Output of a DFT surrogate for materials that may not exist:

Compound & Method & Remark & Interfacial cleavage energy [J/m²] \\
\hline
RuAl(110)/ζ-Fe2N-type V2C(110) stack & ML-r²SCAN+rVV10 & this method failed a lab check & 4.29 \\
Fe(110)/rock salt-type NaF(001) stack & ML-r²SCAN+rVV10 & this method failed a lab check & 0.43 \\
Ag(111) on IrO2(101) (rutile structure) & ML-r²SCAN+rVV10 & this method failed a lab check & 1.59 \\
Ag(001)/orthorhombic perovskite-type CaZrO3(001) stack & ML-r²SCAN+rVV10 & this method failed a lab check & 0.84 \\